Machine-learning estimates for known or invented materials (not calculations)

We ran an ML model of a dielectric-dependent hybrid with spin–orbit coupling on the interface of BiLuO3 with SrSnO3 grown on PbZrO3(001) (remark: this method failed a lab check) and found that its hole barrier from BiLuO3 into SrSnO3 is 1.51 eV.
We ran an ML model of a dielectric-dependent hybrid with spin–orbit coupling on the interface of PbZrO3 with LaScO3 grown on LaGa0.75Sc0.25O3(001) (remark: this method failed a lab check) and found that its hole barrier from PbZrO3 into LaScO3 is 0.85 eV.
We ran an ML model of a dielectric-dependent hybrid with spin–orbit coupling on the interface of β-AlIn0.5Ga0.5O3 with β-Al0.25In0.5Ga1.25O3 grown on β-Ga2O3(−201) (remark: this method failed a lab check) and found that its hole barrier from β-AlIn0.5Ga0.5O3 into β-Al0.25In0.5Ga1.25O3 is -0.16 eV.
When NaSbO3/CaZr0.75Ti0.25O3 on BaTiO3(001) is calculated with an ML model of a dielectric-dependent hybrid with spin–orbit coupling (remark: this method failed a lab check), the hole barrier from NaSbO3 into CaZr0.75Ti0.25O3 is -0.34 eV.